Estimated by a model fitted to DFT

According to ML-predicted HSE06, Cl at a site normally held by Se in the first coordination shell of the K_Zn substitutional defect in zinc-blende ZnSe has an energy gain upon Cl_Se(+1) + K_Zn(-1) → Cl_Se–K_Zn(0) of 0.91 eV.
At the estimated HSE06 level, magnesium on the gallium site beside calcium at a gallium site in zinc-blende GaP shows an energy gain upon Ca_Ga(-1) + Mg_Ga(-1) → Ca_Ga–Mg_Ga(-2) of -0.38 eV.
According to surrogate HSE06, one Cl atom in place of a host O atom paired with a single Ca atom replacing Zn at nearest-neighbour distance in B4 ZnO has a complex binding energy, Ca_Zn(0) + Cl_O(+1) → Ca_Zn–Cl_O(+1) of -0.08 eV.
According to surrogate HSE06, a nearest-neighbor pair of a chlorine atom at an interstitial site and indium on the zirconium site in monoclinic ZrO2 has a defect-pair binding energy for In_Zr(0) + Cl_i(+1) → In_Zr–Cl_i(+1) of 0.99 eV.
At the ML-estimated HSE06 level, a complex of C at a Si site and K on the Si site in β-Si3N4 shows a stabilization energy of the pair in C_Si(0) + K_Si(-1) → C_Si–K_Si(-1) of 2.12 eV.
According to estimated HSE06, Na on the Ca sublattice and Zr at a site normally held by Ca on neighbouring sites in fluorite CaF2 has a defect-pair binding energy for Na_Ca(-1) + Zr_Ca(0) → Na_Ca–Zr_Ca(-1) of 0.12 eV.
At the estimated HSE06 level, a vacancy left by a missing In atom with the Ta-on-In substitution as its nearest neighbour in bixbyite In2O3 shows a complex binding energy with E_F at the conduction band's bottom of 2.79 eV.
At the ML-HSE06 level, a nearest-neighbor pair of the O vacancy and substitutional Cd on the Si sublattice in α-quartz SiO2 shows a neutral binding energy of 5.87 eV.
At the ML-predicted HSE06 level, the B-on-Hf substitution with one Mg atom in place of a host Hf atom as its nearest neighbour in polar orthorhombic HfO2 shows a charge-conserving binding energy for B_Hf(0) + Mg_Hf(0) → B_Hf–Mg_Hf(0) of 1.63 eV.
At the surrogate HSE06 level, substitutional Mg on the Si site immediately neighbouring the Au_Si substitutional defect in 4H-SiC in P63mc shows a binding energy (positive if they attract) (between neutral defects) of 0.53 eV.
According to ML-estimated HSE06, S on O's site next to interstitial Cl in alpha-SnO has a pair binding energy for a Fermi level at the conduction band's bottom of 0.17 eV.
According to surrogate HSE06, a nearest-neighbor pair of a Ni interstitial and a vacant S site in 2H-MoS2 in P63/mmc has a defect-pair binding energy for v_S(-1) + Ni_i(0) → v_S–Ni_i(-1) of 1.35 eV.
According to ML-estimated HSE06, the Fe_Ga-Li_i pair in zinc-blende GaAs has a pair binding energy for a Fermi level at mid-gap of 0.48 eV.
At the estimated HSE06 level, the Sc_Ga-V_Ga complex in beta-Ga2O3 in C2/m shows a binding energy (positive if they attract) (Sc_Ga(0) + v_Ga(+1) → Sc_Ga–v_Ga(+1)) of -0.49 eV.
According to ML-estimated HSE06, a complex of an Al atom at an interstitial site and a N atom at an interstitial site in wurtzite AlN has a stabilization energy of the pair in Al_i(+1) + N_i(-3) → Al_i–N_i(-2) of 3.71 eV.
At the surrogate HSE06 level, the 1NN complex of Ga on the Sn sublattice with substitutional C on the O site in rutile SnO2 shows a binding energy (positive if they attract) (C_O(+4) + Ga_Sn(-1) → C_O–Ga_Sn(+3)) of 2.92 eV.
According to ML-HSE06, a single Fe atom replacing Mg immediately neighbouring B on the Mg sublattice in MgO in Fm-3m has a binding energy (positive if they attract) (B_Mg(0) + Fe_Mg(0) → B_Mg–Fe_Mg(0)) of 1.05 eV.
At the surrogate HSE06 level, N occupying one O site directly beside interstitial Ni in cubic Sc2O3 in Ia-3 shows a complex binding energy, N_O(+4) + Ni_i(+2) → N_O–Ni_i(+6) of -1.82 eV.
According to surrogate HSE06, Cu on the Be site next to the Be vacancy in alpha-BeO has a neutral-state association energy of 0.95 eV.
According to ML-predicted HSE06, carbon substituting for nitrogen adjacent to vanadium at an interstitial site in hexagonal gallium nitride has a complex binding energy (positive if bound) for (C_N-vanadium_i)[+] from C_N[-] + vanadium_i[2+] of 1.59 eV.
At the surrogate HSE06 level, substitutional Ti on the B site and As on the N sublattice on neighbouring sites in BN in F-43m shows a binding energy for E_F pinned at the valence band's top of -0.55 eV.
According to ML-predicted HSE06, Ti on W's site next to interstitial C in bulk 2H-WSe2 has a binding energy in the neutral charge state of 3.1 eV.
According to ML-predicted HSE06, one Se atom in place of a host O atom with Sc on the Al sublattice as its nearest neighbour in θ-Al2O3 has a binding energy with pair and constituents neutral of 0.06 eV.
According to ML-estimated HSE06, an extra C atom between lattice sites with the Sn-on-Ge substitution as its nearest neighbour in α-Ge has a binding energy with the Fermi level at the conduction band's bottom of 0.16 eV.